The following values are all machine-learning estimates of the named functional's results, rather than calculations or measurements. Some random noise has been added.

The short answer is that the ML-predicted HSE06 incremental interstitial binding energy for the defect in Ge (Fd-3m) made by adding the Ni interstitial to the vacancy-centred P3V cluster (remark: all defects neutral) is about 3.1 eV.
This section concerns Ru(0001) in contact with MgO(110) (rock salt structure) across an interface containing H at 12.9 atoms per nm² (remark: not checked against measurements), whose work of separation (relaxed separated slabs minus the joined interface, per unit area, with the impurity on its preferred side) in ML-predicted r2SCAN is 1.5 J/m2.
Q: What is the ML-predicted r2SCAN+rVV10 impurity-modified work of separation for Bi(0001)/Al2O3(0001) (corundum structure) with 11.0 Cl atoms per square nanometre between film and substrate (remark: this method failed a lab check: a work of adhesion's change between two substrates)? A: 0.74 J/m².
For the defect-pair binding energy for Be at a site normally held by Zr directly beside the Cu-on-Si substitution in ZrSiO4 (I41/amd) (remark: all defects neutral), the ML-predicted HSE06 value is 0.5 eV.
For reference, the ML-predicted HSE06 defect binding energy (pair and separate parts all uncharged, positive means bound) for the Se-on-O substitution paired with an interstitial Cl atom at nearest-neighbour distance in rutile SnO2 is 1.3 eV.
In the ML-predicted HSE06 description of the La_In substitutional defect with the In vacancy as its nearest neighbour in bixbyite In2O3, the binding energy (energy released when two neutral defects form a neutral pair) is 0.10 eV.
Note that the ML-predicted HSE06 stepwise interstitial binding energy for the SbV cluster in silicon with an extra Na atom between lattice sites attached (remark: all defects neutral) is about 2.1 eV.
